# Output of a DFT surrogate for real and hypothetical materials (not first-principles results)

1. MgInBr3 (Pnma): ML-r2SCAN+rVV10 (remark: without LO-TO splitting) ω_max(Γ) 279 cm^-1
2. SnRuO2F (P2_1/m): ML-DFT (r2SCAN) (remark: without LO-TO splitting) ω_max(Γ) 671 cm^-1
3. Ca24Mg7CdO32 (calcium magnesium cadmium oxide) (Fmmm): ML-DFT (r2SCAN) (remark: without LO-TO splitting) ω_max(Γ) 561 cm^-1
4. Tl5NdSe4 (C2/m): ML-HSEsol (remark: without LO-TO splitting) ω_max(Γ) 151 cm^-1
5. KRb3Cs2As2O8 (Pmn2_1): ML-DFT (r2SCAN) (remark: without LO-TO splitting) ω_max(Γ) 820 cm^-1
6. BaCd2O3 (Imm2): ML-DFT (r2SCAN) (remark: without LO-TO splitting) ω_max(Γ) 489 cm^-1
7. CrTiGeO6 (P42nm): ML-r2SCAN+U (remark: without LO-TO splitting) ω_max(Γ) 812 cm^-1
8. Ni6Y3Ca5As2P10 (P-3m1): ML-DFT (r2SCAN) (remark: without LO-TO splitting) ω_max(Γ) 408 cm^-1
9. Hf-Mn-Ga compound HfMn4Ga8 (I4/mmm): ML-DFT (r2SCAN) (remark: without LO-TO splitting) ω_max(Γ) 274 cm^-1
10. GaBP4PtO16 (Pmn2_1): ML-DFT (r2SCAN) (remark: without LO-TO splitting) ω_max(Γ) 1338 cm^-1
11. TaScO3S (C2/m): ML-r2SCAN+U (remark: without LO-TO splitting) ω_max(Γ) 815 cm^-1
12. NiScAlS4 (nickel scandium aluminum sulfide) (Cmc2_1): ML-r2SCAN+rVV10 (remark: without LO-TO splitting) ω_max(Γ) 489 cm^-1